Estimates from a network trained on simulations for real and hypothetical materials (not calculations):

Y4PtAu3 [Pmm2] by ML-DFT (r2SCAN) → interband part of Im ε(ω) at a photon energy of 2 eV 10.9
SrIrMgSn2 [P4/nmm] by ML-DFT (r2SCAN) → interband part of Im ε(ω) at a photon energy of 2 eV 12.4
CaRuRhP2 (calcium ruthenium rhodium phosphide) [I-4m2] by ML-DFT (r2SCAN) → interband part of Im ε(ω) at a photon energy of 2 eV 17.7
Rh3Al intermetallic [I4/mmm] by ML-DFT (r2SCAN) → interband part of Im ε(ω) at a photon energy of 2 eV 38.0
Sr2Zn8PdAu intermetallic [P-43m] by ML-DFT (r2SCAN) → interband part of Im ε(ω) at a photon energy of 2 eV 18.4
LaYGa intermetallic [Cm] by ML-DFT (r2SCAN) → interband part of Im ε(ω) at a photon energy of 2 eV 21.0
Hf5Zr3SiN4O3 [P-3m1] by ML-DFT (r2SCAN) → interband part of Im ε(ω) at a photon energy of 2 eV 15.7
Ga5Ti4Al intermetallic [P4/mmm] by ML-DFT (r2SCAN) → interband part of Im ε(ω) at a photon energy of 2 eV 18.9
Tb2Zn6Ge3 (terbium zinc germanide) [P-62m] by ML-DFT (r2SCAN) → interband part of Im ε(ω) at a photon energy of 2 eV 38.1
LaGe3 (lanthanum germanide) [P63/mmc] by ML-DFT (r2SCAN) → interband part of Im ε(ω) at a photon energy of 2 eV 23.6
Sr4CaPd2 [Ima2] by ML-DFT (r2SCAN) → interband part of Im ε(ω) at a photon energy of 2 eV 7.2
LaCoGe2 [Cmcm] by ML-DFT (r2SCAN) → interband part of Im ε(ω) at a photon energy of 2 eV 13.5